Estimated by a model fitted to DFT

formula, symmetry, case, functional, migration energy [eV]
SiC, F-43m, "F_C + V_C complex in the -1 charge state, 3C", ML-estimated HSE06, 4.06